compound & symmetry & functional & remark & result \\
\hline
PaNbCu2O6 & C2/m & ML-DFT-HSE06 & - & predicted band-gap energy 2.81 eV \\
amorphous Co63P11B19Hf7 & - & ML-DFT-r2SCAN & a learned potential made the glass & formation energy -0.18 eV atom⁻¹ \\
MgZn2(BO3)F3 & P6322 & ML-r²SCAN+rVV10 & - & ΔE_f -2.68 eV atom⁻¹ \\
AlN(0001)/Ti3Pd5 interface & - & ML-r²SCAN with HSE06 band edges & this method failed a lab check & barrier height Φ_Bn 2.85 eV \\